Predictions of a model fitted to DFT for real and hypothetical materials (not first-principles results)

| Formula | Symmetry | Case | Theory | Remark | Result |
|---|---|---|---|---|---|
| amorphous SiO2/HfO2 with a mixed-oxide dipole layer (50% Hg, 50% Dy) | - | - | ML-r2SCAN meta-GGA | a learned potential made the glass; this method failed a lab check; the HfO2 is largely crystalline | ΔVt -0.665 V |
| Al0.75Ga0.25As0.5625Sb0.4375/In0.5Al0.5As0.3125P0.6875 on AlP0.625Sb0.375(001) | - | - | ML-HSE06 + SOC | this method failed a lab check | valence band discontinuity ΔEv (positive if higher in Al0.75Ga0.25As0.5625Sb0.4375) 0.75 eV |
| cubic C(111)/cubic HoN(100) | - | - | ML-r2SCAN+rVV10 with HSE06 band edges | 4f levels left out | valence band discontinuity ΔEv (positive if higher in C) -0.85 eV |
| Mg6GaAl2 | C2/c | Mg_Ga + Ga_Mg antisite pair, charge: 0 | ML-r2SCAN meta-GGA | - | energy cost of swapping two nearby atoms 0.60 eV |
| MgFeRuO | F-43m | - | ML-r2SCAN meta-GGA | - | compression modulus 177 GPa |
| KAlH4 | P42/nmc | - | ML-r2SCAN meta-GGA | - | static εr 6.18 |
| RbHfF5 | Cmce | hafnium-site niobium | ML-HSE06 hybrid DFT | further charges may be stable | (+/0) donor level above the valence band 5.12 eV |
| ML Sb2Te3/PdTe2 | - | - | ML-r2SCAN+rVV10 | - | unrelaxed work of separation W_sep 0.32 J/m^2 |